Estimated by a model fitted to DFT

We ran ML-predicted r²SCAN+rVV10 on the Cu2GeTe3 (010)/Nb4O5 (201) interface and found that its W_sep is 1.18 J m-2.